Predictions of a model fitted to DFT for known or invented materials

Task: estimate the ML-r2SCAN+U result for ordered Ba$_2$YMo$_{0.5}$W$_{0.5}$O$_6$ [P2$_1$2$_1$2$_1$].
Answer: logarithmic volume derivative of the magnetic moment 0.22

Task: estimate the ML-r2SCAN+U result for Zn$_3$Fe$_2$TiO$_8$ [Ama2].
Answer: logarithmic volume derivative of the magnetic moment 0.07

Q: What does ML-DFT-r2SCAN give for EuSc2BMo2Rh4 [P-4m2]?
A: The logarithmic volume derivative of the magnetic moment is 0.24.

Task: estimate the ML-r2SCAN+U result for CaAg$_2$MnV$_2$O$_8$ [P-3].
Answer: logarithmic volume derivative of the magnetic moment 0.04